Machine-learning estimates, not calculations

With surrogate r2SCAN+rVV10, we obtain for tetragonal AlGaAs$_2$(100) [zincblende (110)] on cubic PbS(100) a work of separation of 0.5 J/m².
With surrogate r2SCAN+rVV10, we obtain for hexagonal NiAs(10-11) on TiSi$_2$(021) (Cmcm) a work of separation of 2.5 J/m².
Calculations on TiSi$_2$(111) (Fddd) on tetragonal SnO$_2$(100) with surrogate r2SCAN+rVV10 (remark: this method failed a lab check: work of separation) yield a work of separation of 2 J/m².
Calculations on tetragonal Pd$_4$Se(100) on hexagonal Hf(0001) with surrogate r2SCAN+rVV10 yield a work of separation of 5 J/m².
With surrogate r2SCAN+rVV10, we obtain for orthorhombic PtO$_2$(010) on monoclinic MgWO$_4$(010) a work of separation of 0.7 J/m².
With surrogate r2SCAN+rVV10, we obtain for Pm-3m SrTiO3(100) on Pnma Ba3GeO(010) a work of separation of 1.6 J/m².
Calculations on trigonal Ni$_2$In$_3$(0001) on tetragonal Pd$_4$Se(110) with surrogate r2SCAN+rVV10 yield a work of separation of 3.5 J/m².
Calculations on bcc Nb(110) on δ-Ni$_2$Si(100) with surrogate r2SCAN+rVV10 yield a work of separation of 4.3 J/m².
With surrogate r2SCAN+rVV10, we obtain for cubic Sr$_3$SnO(100) on trigonal Ag$_2$F(10-10) a work of separation of 2.8 J/m².
Calculations on tetragonal Nb$_5$Ge$_3$(211) on fcc Au(111) with surrogate r2SCAN+rVV10 yield a work of separation of 3 J/m².
Calculations on Ce(111) on top of YAlO$_3$(100) with surrogate r2SCAN+rVV10 (remark: this method failed a lab check: a work of adhesion's change between two substrates) yield a work of separation of 1.9 J/m².
With surrogate r2SCAN+rVV10, we obtain for cubic YIr$_2$(110) on half-Heusler YPtSb(110) (remark: this method failed a lab check: work of separation) a work of separation of 2.9 J/m².
Calculations on perovskite GdScO$_3$(001) on cubic BaSnO$_3$(110) with surrogate r2SCAN+rVV10 yield a work of separation of 3.2 J/m².
Calculations on rhombohedral Ni$_3$S$_2$(21-31) on rhombohedral CuFeO$_2$(01-12) with surrogate r2SCAN+rVV10 (remark: this method failed a lab check: work of separation) yield a work of separation of 0.7 J/m².
Calculations on CaCu5-type ThIr$_5$(11-21) on hexagonal NbSe$_2$(0001) with surrogate r2SCAN+rVV10 yield a work of separation of 2.2 J/m².
With surrogate r2SCAN+rVV10, we obtain for tetragonal ZrS(001) on orthorhombic CaTi$_2$O$_4$(001) a work of separation of 1 J/m².
With surrogate r2SCAN+rVV10, we obtain for Ir(111) on Ni2Si(210) (Co2Si structure) (remark: this method has passed no lab check, and failed one on pairs that react) a work of separation of 4.4 J/m².
With surrogate r2SCAN+rVV10, we obtain for tetragonal Ba$_2$PbO$_4$(110) on trigonal GeO$_2$(10-10) a work of separation of 2.2 J/m².
With surrogate r2SCAN+rVV10, we obtain for tetragonal AlGaAs$_2$(001) [zincblende (100)] on orthorhombic CaZrO$_3$(010) a work of separation of 1.3 J/m².
Calculations on tetragonal VNi$_3$(101) on cubic Mg$_2$Ge(110) with surrogate r2SCAN+rVV10 (remark: this method failed a lab check: work of separation) yield a work of separation of 3.2 J/m².
With surrogate r2SCAN+rVV10, we obtain for cubic KBr(100) on zircon-type HfSiO$_4$(110) a work of separation of 0.3 J/m².
With surrogate r2SCAN+rVV10, we obtain for P-3m1 CaZn2As2(10-11) on R-3 CaSnO3(01-12) a work of separation of 0.9 J/m².
With surrogate r2SCAN+rVV10, we obtain for tetragonal Cs$_2$HgO$_2$(110) on rhombohedral Cs$_2$O(10-14) a work of separation of 0.4 J/m².
With surrogate r2SCAN+rVV10, we obtain for half-Heusler LiAlGe(110) on cubic BaSnO$_3$(100) a work of separation of 1.9 J/m².